Learned estimates of DFT results:

formula; theory; remark; rigid work of separation [J m-2]
Pd3Hf on amorphous SiO2; ML-r²SCAN; a learned potential made the glass; 0.67
interface between crystalline W3Ir and amorphous Al2O3; ML-r²SCAN; a learned potential made the glass; 2.58
largely disordered LuTi on amorphous ZrO2 with 7 O/nm² between them; ML-r²SCAN; a learned potential made the glass; 4.38
interface between IrOs and amorphous Al2O3; ML-r²SCAN; a learned potential made the glass; 1.66
interface between ZnSi and amorphous ZrO2, with 2 O/nm² at the interface; ML-r²SCAN; a learned potential made the glass; 2.42
crystalline Nb3VN4 on amorphous HfO2; ML-r²SCAN; a learned potential made the glass; 2.02
crystalline Mo3ZrN4 on amorphous Al2O3; ML-r²SCAN; a learned potential made the glass; 1.65
PbSi3 on amorphous HfSiO4; ML-r²SCAN; a learned potential made the glass; 0.59
interface between Pt3Zr and amorphous ZrO2, with 4.5 O/nm² at the interface; ML-r²SCAN; a learned potential made the glass; 3.98
interface between largely disordered PtCa and amorphous HfO2; ML-r²SCAN; a learned potential made the glass; 3.41
interface between Ru3Pb and amorphous ZrO2; ML-r²SCAN; a learned potential made the glass; 0.36
largely disordered Tl3Mg on amorphous Al2O3; ML-r²SCAN; a learned potential made the glass; 0.91
interface between Cu3Ru and amorphous Al2O3; ML-r²SCAN; a learned potential made the glass; 1.17
Ni3Cu on amorphous ZrO2 with 4.5 O/nm² between them; ML-r²SCAN; a learned potential made the glass; 2.61
interface between crystalline ScWN2 and amorphous ZrO2, with 2 O/nm² at the interface; ML-r²SCAN; a learned potential made the glass; 4.18
crystalline Ir3Ni on amorphous HfO2; ML-r²SCAN; a learned potential made the glass; 1.44
interface between largely disordered RuY and amorphous Al2O3, with 2 O/nm² at the interface; ML-r²SCAN; a learned potential made the glass; 3.82
interface between largely disordered Ca3Ba and amorphous ZrO2, with 2 O/nm² at the interface; ML-r²SCAN; a learned potential made the glass; 3.69
interface between W3Y and amorphous HfO2; ML-r²SCAN; a learned potential made the glass; 3.24
crystalline Ti3TaN4 on amorphous Al2O3 with 2 O/nm² between them; ML-r²SCAN; a learned potential made the glass; 2.59
Au3Ta on amorphous SiO2; ML-r²SCAN; a learned potential made the glass; 0.12
TiZr on amorphous HfSiO4; ML-r²SCAN; a learned potential made the glass; 3.14
interface between Ni3Ga and amorphous HfSiO4, with 7 O/nm² at the interface; ML-r²SCAN; a learned potential made the glass; 1.68
crystalline NbPd on amorphous ZrO2; ML-r²SCAN; a learned potential made the glass; 3.11
Lu3Hf on amorphous ZrO2; ML-r²SCAN; a learned potential made the glass; 4.86
Tl3Ca on amorphous HfO2; ML-r²SCAN; a learned potential made the glass; 1.58
crystalline W3MoN4 on amorphous HfO2 with 4.5 O/nm² between them; ML-r²SCAN; a learned potential made the glass; 4.08
Sc3Pt on amorphous ZrO2; ML-r²SCAN; a learned potential made the glass; 4.42
interface between Mo3Ta and amorphous SiO2; ML-r²SCAN; a learned potential made the glass; 1.98
interface between PtIn and amorphous SiO2; ML-r²SCAN; a learned potential made the glass; 0.16
interface between ScTi and amorphous Al2O3; ML-r²SCAN; a learned potential made the glass; 4.35
largely disordered HfPb on amorphous HfO2 with 4.5 O/nm² between them; ML-r²SCAN; a learned potential made the glass; 3.59